compound & space group & functional & ρλ [×10⁻¹⁶ Ω m²] \\
\hline
Y6NiRh & Pmc21 & ML-r²SCAN & 37.6 \\